Learned estimates of DFT results for materials that may not exist (not calculations)

We ran ML-r2SCAN on monoclinic Ba6GaAsPd6Au8 (space group #11) and found that its minimum unscreened plasma energy over polarizations is 1.59 eV.

When tetragonal Ca9In4 (space group #87) is calculated with ML-r2SCAN, the E_coh is 2.60 eV/atom.

We ran ML-r2SCAN on rhombohedral Al13Ir3 (space group #167) and found that its absorptive part of the interband relative permittivity at 1 eV is 25.7.

When tetragonal RhPdAu (space group #129) is calculated with ML-r2SCAN (remark: probably metallic, and in good metals electrons carry most of the heat), the amorphous limit of the lattice thermal conductivity is 0.723 W/(m K).